Source of all values: a machine-learned model estimating the named method's output, not calculations or measurements. Some random noise has been added.

The ML-estimated HSE06 data give the pairwise binding energy for the first-neighbour pair formed by interstitial vanadium and interstitial W in wurtzite AlN (remark: all defects neutral) as 2.5 eV.
According to ML-estimated HSE06, the neutral-pair binding energy for an interstitial Pt atom in the first coordination shell of a single Cu interstitial in zinc-blende ZnSe equals about 1.33 eV.
Result for one Ti atom in an interstitial position directly beside a single Fe interstitial in orthorhombic Si2N2O, ML-estimated HSE06 level, pairing energy (isolated neutral defects minus neutral pair, positive if bound): 2.9 eV.
The neutral complex binding energy obtained with ML-estimated HSE06 for Nb at an interstitial site and Ag on the Si sublattice in adjacent positions in the 4H-SiC lattice is 4.78 eV.
Question: For the Mn interstitial trapped at the Al vacancy in Al2O3 (R-3c), what is the pair stabilization energy (energy saved by combining two neutral defects into a neutral complex) in ML-estimated HSE06? Answer: 11.66 eV.
ML-estimated HSE06 predicts the pair binding strength (energy by which the neutral pair lies below its separate neutral constituents) for a pair of adjacent defects in InGaAs2 (P-4m2) comprising Se substituting for As and P substituting for In to be 0.4 eV.
Method: ML-estimated HSE06; property: defect binding energy (pair and separate parts all uncharged, positive means bound); structure: Al occupying one La site and one Ni atom in an interstitial position in adjacent positions in the La2O3 lattice; value: 1.8 eV.
The ML-estimated HSE06 value of the complex binding energy (sum of the two neutral formation energies minus that of the neutral pair) for a complex of one Li atom in an interstitial position and one Au atom in an interstitial position at nearest-neighbour separation in zinc-blende BAs is 1.34 eV.
With ML-estimated HSE06, the neutral complex binding energy for Ni at an interstitial site as a nearest neighbour of a single Zr atom replacing Ca in fluorite CaF2 is about 0.6 eV.
The short answer is that the ML-estimated HSE06 binding energy (energy released when two neutral defects form a neutral pair) for the first-neighbour pair formed by Ba on the Si sublattice and the C_i defect in hafnon, HfSiO4 is about 4.4 eV.
At the ML-estimated HSE06 level, the complex binding energy (sum of the two neutral formation energies minus that of the neutral pair) for the V_As defect immediately neighbouring substitutional B on the Ga site in InGaAs2 is 0.93 eV.
For the pair binding strength (energy by which the neutral pair lies below its separate neutral constituents) of the nearest-neighbour pair of an extra vanadium atom between lattice sites and substitutional Re on the Ga site in InGaZnO4, ML-estimated HSE06 yields 1.5 eV.
